Surrogate-model predictions

{"compound": "zinc-blende InP", "system": "Zr on the In sublattice and Cd occupying one In site on neighbouring sites", "method": "ML-HSE06", "binding energy (positive if they attract) (between neutral defects) [eV]": 1.67}
{"compound": "germanium", "system": "nearest-neighbour configuration of one N atom in an interstitial position and the Sb_Ge substitutional defect", "method": "estimated HSE06", "equilibrium binding energy at mid-gap [eV]": 0.4}